Machine-learning estimates, not calculations

ML-HSE06 predicts that a Bi–F defect pair (Bi_{C}–F_{C}) in 4H-SiC has a binding energy E_b ((Bi_{C}-F_{C})[4+] from Bi_{C}[1+] + F_{C}[3+], isolated defects minus complex) of -0.46 eV.